Estimates for ideal, clean interfaces

Calculations on Fm-3m Ag(111) on Pnma SrIn2O4(100) with ML-predicted r²SCAN+rVV10 (remark: this method failed a lab check: work of separation) yield an ideal work of separation (W_sep) of 1.4 J/m2. Calculations on tetragonal Ir3Si(101) on CsCl-type HoMg(100) with ML-predicted r²SCAN+rVV10 yield an ideal work of separation (W_sep) of 4.3 J/m2. With ML-predicted r²SCAN+rVV10, we obtain for L12 PaIr3(111) on delafossite PtCoO2(0001) an ideal work of separation (W_sep) of 5.9 J/m2. With ML-predicted r²SCAN+rVV10, we obtain for cubic YP(100) on antifluorite Ir2P(100) an ideal work of separation (W_sep) of 4 J/m2.